The following values are all machine-learning estimates of the named functional's results, rather than calculations or measurements. Some random noise has been added.

In the case of the La(Ge)–Sc(Ge) pair in zincblende SiGe (#216, long-range-ordered alloy), the binding energy (positive if they attract) (between neutral defects) from surrogate HSE06 is about 1.5 eV.
The value we adopt for the surrogate r2SCAN+rVV10 relaxed interfacial work of separation of the interface between Mo(110) and Sr-terminated SrZrO3(101) containing 3.0 atoms of sulfur per square nanometre (remark: this method failed a lab check: a work of adhesion's change between two substrates) is 0.59 J m⁻².
Within the surrogate r2SCAN approximation, the interfacial work of separation (both surfaces relaxed, impurity retained by the one that binds it more strongly) for TiN(110) covered first with phosphorus at an areal density of 6.3 nm^-2 and then with Cu(111) (remark: not checked against measurements) takes the value 2.0 J m⁻².
When the Ag_i defect where TiNi2Ga meets Ge(110) (remark: an idealized interface) is treated with surrogate r2SCAN, the segregation energy per dopant atom is about -1.39 eV.
This section concerns the Mn–Ni complex (Mn_i–Ni_Al) in corundum (Al2O3), whose complex binding energy for neutral defects (positive if bound) in surrogate HSE06 is about 2.0 eV.
